Task: estimate the ML-hybrid DFT (HSE06) result for H at an interstitial site in monoclinic Nb2O5 [C2/m] (remark: further charges may be stable).
Answer: (+1/0) CTL above the VBM 3.52 eV

Q: What does ML-r²SCAN+rVV10 with HSE06 band edges give for Hf(0001) on HfGeO4(112) (scheelite structure)?
A: The n-type SBH is 1.91 eV.